Formula  Symmetry  Theory  Reflectance (450 nm) [%]
Pt6NiMo  P222  ML-r²SCAN  68.9
Hf6AlGaSi3Ge2  C2  ML-r²SCAN  47.4
Ni10InSbS4  Pnma  ML-r²SCAN  45.7
Yb2DyPrS6  P21/m  ML-r2SCAN+rVV10  20.8
Zn3P  I4/mmm  ML-r²SCAN  61.9
ZrTa3Re4  R3m  ML-r²SCAN  56.3
Sc4CuS8  F-43m  ML-r²SCAN  25.1
CuHf4LaBaAs8  P2/m  ML-r²SCAN  37.5
TaLa3O2  I4/mmm  ML-r²SCAN  48.1
In5RhCa  P4/mmm  ML-r²SCAN  61.2
Sc3Sb2O  Immm  ML-r2SCAN+rVV10  40.4
BiAl5Y4As2P6  F-43m  ML-r2SCAN+rVV10  36.6
NdSrHf2Au4  R-3m  ML-r²SCAN  40.7
NiSr3Si5  P-62m  ML-r²SCAN  43.0
La2SrSe3  P-3m1  ML-r2SCAN+rVV10  9.9
Pb2Pd3S2  Pmmn  ML-r²SCAN  44.3
Al2Ir3Ca  Cmmm  ML-r²SCAN  48.0
Mn2Ba3Se6  R-3c  ML-r2SCAN+rVV10  24.7
CrMn2Sb  Fm-3m  ML-r²SCAN  44.8
Ga11Co4  P-1  ML-r²SCAN  53.1
Pt3Rh3Ti2  P-6m2  ML-r²SCAN  67.4
AuRh2Y  Pmmn  ML-r²SCAN  52.7
Sc2Sr4PSe2S3  C2/m  ML-r²SCAN  22.9
Al2PdZr2  P4/mbm  ML-r²SCAN  51.4
Au2Ti2Nb  I4/mmm  ML-r²SCAN  54.5
Ho3AsSeS  Imm2  ML-r2SCAN+rVV10  14.1
Ti6RhSc  Fm-3m  ML-r²SCAN  49.0
Y6NiAg2  Cm  ML-r²SCAN  49.2
Sn6Nb6Zr  P6/mmm  ML-r²SCAN  46.9
Mn4Mo3V  Pmmm  ML-r²SCAN  52.9
Ag3Te2Pd25Pt20  P4/mmm  ML-r²SCAN  65.0
Ca6MgGa2  Immm  ML-r²SCAN  56.4